Rough figures, taken from calculations and perturbed at random

Compound	System	Method	Remark	Result
monoclinic ZrO2	nearest-neighbor pair of Y in place of one Zr atom and F replacing an O atom	approximate HSE06	the host may rearrange around Y_Zr(+1)	binding energy when E_F lies at the host's own trapped hole's level -0.34 eV
theta-Al2O3	N substituting for O next to Hf occupying one Al site	approximate HSE06	-	ε(-1/-2) − E_V 6.4 eV